Predictions of a model fitted to DFT for known or invented materials (not first-principles results).

| Compound | Theory | Remark | E_F − E_v at the interface [eV] |
|---|---|---|---|
| Zr3O(10-11) [R-3c]/Al2O3(100) [C2/m] contact | ML-r2SCAN+rVV10 with HSE06 band edges | this method failed a lab check | 5.1 |
| HoTe(100) [Fm-3m]/InAs(110) [F-43m] contact | ML-r2SCAN+rVV10 with HSE06 band edges | this method failed a lab check; 4f levels left out | 0.7 |
| Mo2C(010) [Pbcn]/AgScSe2(10-10) [P-3m1] contact | ML-r2SCAN+rVV10 with HSE06 band edges | this method failed a lab check | 0.7 |
| NiAl(111) [Pm-3m]/AlN(10-10) [P63mc] contact | ML-r2SCAN+rVV10 with HSE06 band edges | this method failed a lab check | 2.9 |